Output of a DFT surrogate for materials that may not exist (not first-principles results)

crystal  method  remark  ideal work of separation [J/m2]
I-42m Cu2ZnGeS4(001) on I4/mmm Bi2O2Te(101)  ML-r²SCAN+rVV10  this method failed a lab check  0.65